# Properties predicted by machine learning

monolayer h-BN on a PdBi2 electrode was studied in ML-r2SCAN+rVV10, where its energy per unit area to separate the interface into unrelaxed slabs equals 0.3 J m-2.

Within an ML model of a learned potential, glassy Al-Ta-Si-O (cation ratio Al:Ta:Si = 68:28:4) is found to have a density of 4.6 g/cm^3.

Within ML-r2SCAN+rVV10, Pb5SnBr12 [C2/m] is found to have a ΔHf of -1.0 eV per atom.

monolayer phosphorene on a Cd(0001) electrode was studied in ML-r2SCAN+rVV10, where its energy per unit area to separate the interface into unrelaxed slabs equals 0.5 J m-2.

Within ML-DFT-PBEsol, Hf4AlN2(100) surface [Cmcm] is found to have a work function φ of 3.5 eV.

Within ML-r2SCAN with hybrid band edges, amorphous Si0.6Sr0.4O1.6 deposited on monolayer WS2 (remark: a learned potential made the glass; this method failed a lab check) is found to have a ΔEc (Si0.6Sr0.4O1.6 minus WS2) of 3.0 eV.

Within ML-DFT-HSE06, CsSbO2(010) surface [C2/c] (from the bulk band edges) is found to have an ionisation energy of 4.1 eV.

Within ML-DFT-r2SCAN, tantalum containing dissolved bismuth at 750 kelvin is found to have a free energy of grain boundary segregation of -0.7 eV.

CuAl2 on GaN(000-1) was studied in ML-r2SCAN with HSE06 band edges (remark: this method failed a lab check), where its electron Schottky barrier equals 0.5 eV.

O on the N site (O(N)) in Zr2TiN4 [Fd-3m] was studied in ML-r2SCAN with HSE06 band edges (remark: further charges may be stable), where its (+/0) thermodynamic transition level above the valence band edge equals 1.6 eV.

Within ML-DFT-r2SCAN, Cs4KLiGa2F12 [R-3m] (T/K = 300) is found to have a lattice thermal conductivity κ_pure of isotopically pure material of 0.8 W/m·K.

Hf8C7N [Fm-3m] was studied in ML-DFT-r2SCAN, where its modulus of rigidity (G) equals 205 GPa.

Within ML-r2SCAN with hybrid band edges, amorphous Ac2O3 on GaN (remark: a learned potential made the glass; this method failed a lab check) is found to have a ΔEc (Ac2O3 minus GaN) of 1.3 eV.

Within ML-DFT-r2SCAN, NiGeWO6 [P4_2nm] is found to have a modulus of rigidity (G) of 107 GPa.

Within ML-DFT-r2SCAN, Mo3Al on amorphous HfSiO4 (remark: a learned potential made the glass; this method failed a lab check) is found to have an EWF of 4.1 eV.

Na2Nb4V4Zn2O23 [P-1] was studied in ML-DFT-r2SCAN, where its compression modulus equals 81 GPa.

Within ML-DFT-r2SCAN, MgSc2TiS6 [R-3] is found to have an estimated Eg of 1.1 eV.

Interstitial Te (Te(i)) in MgZnTe2 [Cm] (optimal growth conditions for forming the defect) was studied in ML-r2SCAN+rVV10 with HSE06 band edges (remark: further charges may be stable), where its energy of defect formation with the Fermi level at the gap centre equals 1.8 eV.

Within ML-DFT-r2SCAN, CsEuMo2O8 [P-1] is found to have an estimated Eg of 0.5 eV.

Within ML-r2SCAN+rVV10, CaLa4O5 [I4/mmm] is found to have a compression modulus of 133 GPa.

the ZnO(10-10)–ZrRh3 interface was studied in ML-r2SCAN with HSE06 band edges (remark: this method failed a lab check), where its electron Schottky barrier equals -0.2 eV.

Within ML-r2SCAN with HSE06 band edges, RhGa on InGaAs2(001) (remark: this method failed a lab check) is found to have an electron Schottky barrier of 0.0 eV.

The (201) surface of Dy2IrO6 [P42/mnm] (from the bulk band edges) was studied in ML-DFT-HSE06 (remark: 4f levels left out), where its ionisation energy equals 6.9 eV.

GaHf4Zn3 [P6_3/mmc] was studied in ML-DFT-r2SCAN, where its modulus of rigidity (G) equals 55 GPa.

the CaZnF4(112) (I4_1/a)/Al2O3(01-12) (R-3c) heterojunction was studied in ML-r2SCAN+rVV10 with HSE06 band edges, where its ΔEv (CaZnF4 relative to Al2O3) equals -1.9 eV.

LaMn3Ga4O12 [Im-3] was studied in ML-r2SCAN+U, where its ΔHf equals -2.3 eV per atom.

Within ML-r2SCAN+U, CrV5(PO4)6 [P1] is found to have an effective mass of electrons of 29 m0.

the β-Al1.5In0.25Ga0.25O3/β-Al0.5In0.25Ga1.25O3 heterojunction, (−201) orientation, at the in-plane lattice constant of β-Al0.75Ga1.25O3 was studied in an ML model of a dielectric-dependent hybrid with spin–orbit coupling (remark: this method failed a lab check), where its ΔEv (β-Al1.5In0.25Ga0.25O3 relative to β-Al0.5In0.25Ga1.25O3) equals -0.3 eV.

Within ML-r2SCAN+rVV10 with HSE06 band edges, monolayer InSe on a Ti(10-11) electrode (remark: this method failed a lab check) is found to have an electron Schottky barrier of 0.9 eV.

YTlMo2O8 [Pm] was studied in ML-DFT-r2SCAN, where its ΔHf equals -2.4 eV per atom.

Within ML-DFT-r2SCAN, RaLuSc4SbO11 [C2/c] is found to have an electronic dielectric constant of 3.9.

Within ML-r2SCAN+rVV10, K4HI2Cl [P2/m] is found to have an estimated Eg of 4.1 eV.